A fitted model's guesses for real and hypothetical materials

When AcPrYH3F6 [No. 166] is calculated with ML-r²SCAN (remark: 4f levels left out), the estimated VBM–CBM gap is 4.85 eV.